ML estimates for real and hypothetical materials (not calculations).

a-Fe-Ga-Nb-Cr (23 at.% Ga, 10 at.% Nb and 6 at.% Cr, balance Fe) was studied in ML-r2SCAN (remark: a learned potential made the glass), where its formation energy E_f equals 0.07 eV per atom.
Within ML-r²SCAN+rVV10, amorphous Si47Li30Mo23 oxide (remark: a learned potential made the glass) is found to have a formation energy E_f of -2.69 eV per atom.
non-crystalline Te-Ge-S (24 at.% Ge and 21 at.% S, balance Te) was studied in ML-r²SCAN+rVV10 (remark: a learned potential made the glass), where its formation energy E_f equals -0.03 eV per atom.
Within ML-r²SCAN+rVV10, amorphous In40Sn33Zn27 oxide (remark: a learned potential made the glass) is found to have a formation energy E_f of -1.72 eV per atom.